Estimates, from a fitted model

Table. ML-estimated highest phonon frequency [cm⁻¹].
Y0.9Al0.1N: 550
LiCaV3O9: 1000
Y2ZnGa2Se6S: 340
Rb2GeSi3Te9: 450
CsGaH4: 1800
KBrO2: 730
Zn0.3Mn0.7C2: 1600
CrH3: 1800